Calculated results with some random noise added

{"formula": "4H-silicon carbide", "case": "pair made of antisite Si on the C sublattice and a Ga substitutional on Si", "xc": "approximate HSE06", "remark": "Ga_Si–Si_C can rearrange into a lower defect", "binding energy of the complex (neutral pair from neutral constituents, isolated defects minus complex) [eV]": 0.74}
{"formula": "rhombohedral lanthanum aluminate", "sg": "R-3c", "case": "pair made of a Sr substitutional on La and a Hf substitutional on Al", "xc": "approximate HSE06", "binding energy of the complex (neutral pair from neutral constituents, isolated defects minus complex) [eV]": 5.4}
{"formula": "monoclinic hafnium oxide", "case": "pair made of a vacant Hf site and a F substitutional on O", "xc": "approximate HSE06", "remark": "v_Hf(-4) may not be converged", "binding energy of the complex (F_O[1+] + Va_Hf[4-] ⇌ (F_O-Va_Hf)[3-], isolated defects minus complex) [eV]": 1.79}
{"formula": "zinc-blende InP", "sg": "F-43m", "case": "P on In's site next to S on P's site", "xc": "approximate HSE06", "binding energy of the complex (Fermi energy at the valence band edge, isolated defects minus complex) [eV]": -1.04}
{"formula": "A-lanthanum oxide", "case": "pair made of a N substitutional on O and a F substitutional on O", "xc": "approximate HSE06", "remark": "F_O–N_O(+1) is lower with its parts further apart", "binding energy of the complex (F_O[1+] + N_O[0] ⇌ (F_O-N_O)[1+], isolated defects minus complex) [eV]": -0.16}
{"formula": "HfZrO4 (HZO)", "sg": "Pc", "case": "pair made of a W substitutional on Hf and a La substitutional on Hf, chemically ordered alloy", "xc": "approximate HSE06", "remark": "the host may rearrange around La_Hf(+2)", "binding energy of the complex (Fermi level at the host's own trapped hole's level, isolated defects minus complex) [eV]": -0.03}
{"formula": "C-type yttrium oxide", "case": "pair made of an O interstitial and a Ge substitutional on Y", "xc": "approximate HSE06", "remark": "the host may rearrange around Ge_Y–O_i(+3)", "binding energy of the complex (Fermi level at the host's own trapped hole's level, isolated defects minus complex) [eV]": 0.49}
{"formula": "diamond-cubic germanium", "case": "pair made of substitutional Bi and substitutional As", "xc": "approximate HSE06", "binding energy of the complex (neutral pair from neutral constituents, isolated defects minus complex) [eV]": 0.02}
{"formula": "wurtzite gallium nitride", "sg": "P63mc", "case": "pair made of a Mn substitutional on Ga and a C substitutional on Ga", "xc": "approximate HSE06", "binding energy of the complex (C_Ga[1+] + Mn_Ga[1-] ⇌ (C_Ga-Mn_Ga)[0], isolated defects minus complex) [eV]": 0.65}
{"formula": "alpha-Al2O3", "sg": "R-3c", "case": "C on O's site next to interstitial Cu", "xc": "approximate HSE06", "remark": "C_O–Cu_i(+8) may not be converged; C_O(+6) may not be converged; a level of C_O–Cu_i may be missing", "binding energy of the complex (C_O[6+] + Cu_i[2+] ⇌ (C_O-Cu_i)[8+], isolated defects minus complex) [eV]": -2.79}
{"formula": "B1 magnesium oxide", "case": "pair made of a N substitutional on O and a Li substitutional on Mg", "xc": "approximate HSE06", "remark": "N_O(+4) may not be converged", "binding energy of the complex (Fermi energy at the valence band edge, isolated defects minus complex) [eV]": 3.48}
{"formula": "2H-molybdenum disulfide", "sg": "P63/mmc", "case": "pair made of a vacant Mo site and a N substitutional on S", "xc": "approximate HSE06", "remark": "N_S–v_Mo(-1) can rearrange into a lower defect; N_S–v_Mo can rearrange into a lower defect", "binding energy of the complex (N_S[0] + Va_Mo[1-] ⇌ (N_S-Va_Mo)[1-], isolated defects minus complex) [eV]": 0.1}
{"formula": "cubic boron nitride", "case": "pair made of a vacant B site and a C substitutional on B", "xc": "approximate HSE06", "binding energy of the complex (neutral pair from neutral constituents, isolated defects minus complex) [eV]": 4.03}
{"formula": "bixbyite In2O3", "sg": "Ia-3", "case": "Hf on In's site next to Mo on In's site", "xc": "approximate HSE06", "remark": "Hf_In–Mo_In(+4) may not be converged", "binding energy of the complex (Fermi level at the host's own trapped hole's level, isolated defects minus complex) [eV]": -0.89}
{"formula": "zinc blende gallium phosphide", "sg": "F-43m", "case": "pair made of a S substitutional on P and an O substitutional on P", "xc": "approximate HSE06", "remark": "the host may rearrange around O_P–S_P(0)", "binding energy of the complex (O_P[1-] + S_P[1+] ⇌ (O_P-S_P)[0], isolated defects minus complex) [eV]": 1.11}
{"formula": "alpha-quartz silica", "sg": "P3221", "case": "pair made of a C substitutional on Si and a C substitutional on Si", "xc": "approximate HSE06", "binding energy of the complex (C_Si[0] + C_Si[1+] ⇌ (C_Si-C_Si)[1+], isolated defects minus complex) [eV]": 0.78}
{"formula": "wurtzite ZnO", "sg": "P63mc", "case": "N on O's site next to S on O's site", "xc": "approximate HSE06", "remark": "N_O–S_O can rearrange into a lower defect", "binding energy of the complex (Fermi energy at the conduction band edge, isolated defects minus complex) [eV]": 0.04}